| Compound | Symmetry | Method | Electronic polarisability [Å³ per formula unit] |
|---|---|---|---|
| BaScAgSe3 | Cmcm | ML-r²SCAN and r²SCAN+rVV10 | 24.8 |
| KZrF5·H2O | P21/c | ML-hybrid DFT (HSE06) | 8.4 |
| Tl4SnS4 | Cc | ML-r²SCAN and r²SCAN+rVV10 | 42.8 |
| BiAgBaTe3 | P21/m | ML-r²SCAN and r²SCAN+rVV10 | 36.7 |